Surrogate-model predictions for materials that may not exist (not simulated directly)

## V3Ir on AlP(110)
ML-r2SCAN with HSE06 band edges results
remark: this method failed a lab check
electron barrier: 0.69 eV